Estimates for ideal, clean interfaces

Compound	Functional	Remark	W_sep [J/m^2]
fcc Rh(111) deposited on cubic SrSe(100)	surrogate r2SCAN+rVV10	this method failed a lab check: work of separation	1.42
Cmcm BaPd(010) on P63/mmc Re(0001)	surrogate r2SCAN+rVV10	-	1.8
Pm-3m LaAlO3(110) on R-3m RbTmO2(10-14)	surrogate r2SCAN+rVV10	-	0.94
sodalite-type Ca4Al6O13(100) deposited on cubic Mg3NF3(100)	surrogate r2SCAN+rVV10	-	1.38